Hf6NiBi2 (P-62m, no. 189) was studied in ML-r2SCAN, where its estimated band gap equals 0.00 eV.
amorphous B2Ba2O5 on GaN was studied in ML-r2SCAN with hybrid band edges (remark: a learned potential made the glass; this method failed a lab check), where its electron barrier equals 2.01 eV.
Within ML-r2SCAN, TaTi8CuSn4W (Fm-3m, no. 225) is found to have an energy of formation of -0.27 eV per atom.
V2NiS6 in bilayer form was studied in ML-r2SCAN+rVV10 (remark: this method failed a lab check), where its work of separation equals 0.356 J/m².
Within ML-r2SCAN, Mg2SiO4 (Imma) (remark: without LO-TO splitting) is found to have a top optical phonon of 922 cm⁻¹.
amorphous Ti61Ta27P12 was studied in ML-r2SCAN (remark: a learned potential made the glass; the modulus is about 15% above a fully relaxed glass's), where its Young's modulus equals 124 GPa.
P4/nmm SnO(001) on F-43m InP(111)A, fit 2 was studied in ML-r2SCAN+rVV10 with HSE06 band edges, where its valence offset (film less substrate) equals 0.38 eV.
In4SiS8 (R3m, no. 160) was studied in ML-r2SCAN, where its bulk modulus equals 55 GPa.
the CdMgTe (37.5% Cd)–CdSeTe (87.5% Te) heterointerface, strained to InAs0.25Sb0.75 (001) was studied in ML-HSE06 + SOC (remark: this method failed a lab check), where its electron barrier from the first layer into the second equals -0.74 eV.
Within ML-r2SCAN+rVV10 with HSE06 band edges, an Au(100) contact to monolayer HfSe2 (remark: this method failed a lab check) is found to have an electron barrier of 0.27 eV.
Within ML-r2SCAN with hybrid band edges, an InGaP2 channel with an a-Mg0.7Hf0.3O1.3 dielectric (remark: a learned potential made the glass; this method failed a lab check) is found to have an electron barrier of 1.78 eV.
Within ML-r2SCAN, the (102) surface plane of LiAg2VO4 (I-42m, no. 121) is found to have an ionization potential of 5.83 eV.
Within ML-r2SCAN, the (110) surface plane of Sc4CuGa3 (Pmm2, no. 25) is found to have a surface energy of 1.34 J/m².
Mercury vacancy (V_Hg) diffusion in Hg2SiSe2S2 (C2, no. 5) (ion charge: 2, path: the easiest) was studied in ML-HSE06 on a learned potential's paths, where its migration barrier equals 0.73 eV.
the InGaP (50% In)–ZnMgS (6.25% Zn) heterointerface, strained to InP (001) was studied in ML-HSE06 + SOC (remark: this method failed a lab check), where its electron barrier from the first layer into the second equals 0.68 eV.
Within ML-r2SCAN, a-YSiLaOxNy (Y:Si:La = 66:27:7, O:N = 90:10) (remark: a learned potential made the glass) is found to have an estimated gap with tail states of 3.64 eV.